ML-r2SCAN predicts that Zr8TaW3C2 in Imm2 has a bulk modulus of 156 GPa.